Q: What does ML-r2SCAN meta-GGA give for Si16C15O (space group Pm)?
A: The ΔHf is -0.35 eV/atom.

Q: What does ML-HSE06 hybrid DFT give for Hg3CdIn8S16 (space group P2/m)?
A: The predicted band gap Eg is 1.50 eV.

Task: estimate the ML-r2SCAN+U result for triclinic NaCdFeF6 (space group #2).
Answer: ΔHf -2.69 eV/atom

Q: What does ML-r2SCAN meta-GGA give for C10H12O4S (space group P21)?
A: The average linear thermal expansivity at T = 300 K is 23.8 ppm/°C.